{"formula": "Cr3Nb8O24", "sg": "C2/m", "xc": "ML-r2SCAN+rVV10", "formation energy from the elements [eV atom⁻¹]": -2.82}
{"formula": "orthorhombic Sc3GaAs4", "sg": "Pnma", "xc": "ML-r2SCAN+rVV10", "formation energy from the elements [eV atom⁻¹]": -1.15}